About these data: all values are estimated by a machine-learned model of the named method and are neither calculated nor measured. Some random noise has been added.

We report the estimated r2SCAN+rVV10 relaxed work of adhesion for AgMg(110) on N-ended Ta₂N(112̄1) (ε-Fe2N structure) with P at a dose of 9.8e14 cm^-2 trapped beneath the film (remark: this method has passed no lab check, and failed one on pairs that react) as 1.28 J m-2.
With the estimated DFT-HSE06 functional, the association energy (positive if bound) for neutral pair from neutral constituents for the Pt-W pair (Pt_Si–W_Si) in diamond cubic silicon works out to 1.0 eV.
According to estimated DFT-HSE06, the binding energy (energy cost of separating the pair) for neutral defects for the (Sc(C) + W(i)) complex in diamond (carbon) equals about 6.8 eV.
Estimated interstitial trapping energy for an extra Pd atom between lattice sites bound to the vacancy-dopant cluster SV in diamond-cubic germanium (remark: all defects neutral) (estimated DFT-HSE06): 2.9 eV.
The interstitial binding energy (relative to the existing neutral cluster and a distant neutral interstitial, positive if bound) obtained with estimated DFT-HSE06 for one N atom in an interstitial position attached to a vacancy whose nearest neighbours include four Bi in Si-I is about 0.8 eV.
For the Cu interstitial added to a vacant site bordered by three Se in substitutional positions in germanium, estimated DFT-HSE06 gives the incremental binding energy (separate cluster and interstitial minus the combined complex, all neutral) as 1.9 eV.
Property: relaxed work of separation (impurity left on the energetically preferred surface); system: Pd(111)/HfO₂(101) (tetragonal zirconia structure) with 2.2e14 atoms/cm² of O between film and substrate (remark: not checked against measurements); estimated DFT-r2SCAN value: about 1.0 J m-2.
Within the estimated DFT-HSE06 approximation, the association energy for neutral defects (positive means attraction) for the Ti_i-P_N associate in 2H-AlN takes the value about 1.6 eV.
Evaluating the work of separation (relaxed, with the impurity staying on whichever surface gives the lower energy) for the interface between TiAl(101) and La₂SiO₅(1̄01) (X1 oxyorthosilicate structure) containing 4.1 O atoms per square nanometre (remark: not checked against measurements) with estimated DFT-r2SCAN gives about 1.0 J m-2.
The short answer is that the estimated DFT-HSE06 complex binding energy for neutral pair from neutral constituents (> 0 is attractive) for the Ta interstitial next to the Ti interstitial in 2H-tungsten diselenide is 3.4 eV.
Estimated DFT-HSE06 Eb for neutral defects (positive means attraction) for N on Ge's site next to interstitial Pt in zinc-blende SiGe (F-43m, an ordered alloy): 1.7 eV.
For As on La's site next to interstitial Cr in rhombohedral LaAlO3 (R-3c), the binding energy (positive if they attract) (between neutral defects) at the estimated DFT-HSE06 level of theory is 3.45 eV.
For interstitial Ta next to interstitial Zn in InGaZnO4 (P2/m, an ordered alloy), estimated DFT-HSE06 gives the association energy (neutral pair from neutral constituents, isolated defects minus complex) as about -1.15 eV.
The estimated r2SCAN+rVV10 result for the interfacial work of separation of Ir(111) in contact with TaN(001) (rock salt structure) across an interface containing an amount of B equivalent to 0.13 ML (remark: this method has passed no lab check, and failed one on pairs that react) is 4.2 J m-2.
Density functional theory with estimated DFT-HSE06 puts the capture energy (drop in energy on adding one neutral interstitial to the neutral cluster) for interstitial Mn trapped by a vacant site bordered by two Ga in substitutional positions in diamond-cubic Ge at about 3.30 eV.
With exchange and correlation described by estimated DFT-HSE06, the incremental binding energy (separate cluster and interstitial minus the combined complex, all neutral) for the Pd interstitial trapped by a vacancy decorated with two Al on adjacent substitutional sites in Ge is 3.4 eV.
